Compound	Space group	Case	Theory	Remark	Result
amorphous hafnium tantalum oxynitride (Hf₀.₆₃Ta₀.₃₇O₀.₉₃₈N₀.₈₃₂)	-	-	ML-r2SCAN	a learned potential made the glass	low-frequency dielectric constant 25
BaEuCl₄	Pbcn, no. 60	-	ML-r2SCAN+rVV10	-	effective mass of electrons 0.7 m0
film of BaWO₄(001) on KHoS₂(10-14)	-	-	ML-r2SCAN+rVV10 with HSE06 band edges	4f levels left out	valence-band offset (BaWO₄ minus KHoS₂) -2.8 eV
La₄Mg₅In₄Ga₄Bi₆	C222, no. 21	-	ML-r2SCAN, quasi-harmonic to first order	-	αV/3 at 300 K (r2SCAN) 16 ×10⁻⁶ K⁻¹
SnPOs	I4/mmm	-	ML-HSE06	-	estimated band gap Eg 0.0 eV
C₄H₁₄Br₂N₂	P-62c, no. 190	-	ML-HSE06	-	estimated band gap Eg 6.0 eV
RuIn₃	P4₂/mnm, no. 136	-	ML-r2SCAN+rVV10	-	bulk modulus B 98 GPa
Si covered by a-Mg₀.₈Lu₀.₂O₁.₁	-	-	ML-r2SCAN with hybrid band edges	a learned potential made the glass; this method failed a lab check	CBO (barrier for electrons) 1.5 eV
Sr2CuAg3	Fmmm	neutral Cu vacancy, Cu-rich	ML-r2SCAN	-	formation enthalpy 0.3 eV
PdSeS	Pca2₁, no. 29	(010) slab	ML-r2SCAN+rVV10	-	surface energy 0.3 J/m2
Pt	Fm-3m, no. 225	manganese dissolved at low concentration	ML-r2SCAN	-	enthalpy of solution from the pure element -2.2 eV
LaMg₃(111)/Mg₄Nb₂O₉(0001)	-	-	ML-r2SCAN+rVV10 with HSE06 band edges	this method failed a lab check	Schottky barrier to the conduction band 0.4 eV
LaY₇Mo₁₆N₂₄	I-4m2, no. 119	-	ML-r2SCAN	-	bulk modulus B 256 GPa
InTi electrode on a-ZrO₂, with 7 O/nm² at the interface	-	-	ML-r2SCAN	a learned potential made the glass	work of separation with slabs frozen at the interface geometry 3.4 J/m2
SrBi₂InO₆	R3, no. 146	-	ML-r2SCAN	-	plasma frequency ωp 1.2 eV
NaSrPS₄	P2₁/m, no. 11	(11-1) slab	ML-r2SCAN+rVV10	-	ionization potential 5.3 eV
Zr4In2S	Pbam	(111) surface	ML-r2SCAN	-	E_vac − EF 3.7 eV
Cu₃NbS₄(110) deposited on TaRu(110)	-	-	ML-r2SCAN+rVV10	this method failed a lab check	work of separation W_sep 2.6 J/m2
W₂C(010) deposited on Ga₂AsP(112) [zincblende (110)]	-	-	ML-r2SCAN+rVV10	this method failed a lab check	work of separation W_sep 2.8 J/m2
H₄Si₂C₂OF₂	Imm2, no. 44	-	ML-r2SCAN+rVV10	-	effective mass of electrons 0.7 m0
Zr₂TcAu	P4/mmm, no. 123	-	ML-r2SCAN	-	ΔHf -0.5 eV per atom
Ti₃Ga electrode on a-HfO₂	-	-	ML-r2SCAN	a learned potential made the glass	work of separation with slabs frozen at the interface geometry 3.4 J/m2
Y3TiAl8	R3m	-	ML-r2SCAN	-	estimated band gap Eg 0.0 eV
Na₃Ca₂Br₇	Cmc2₁, no. 36	(100) slab	ML-r2SCAN	-	ionization potential 7.2 eV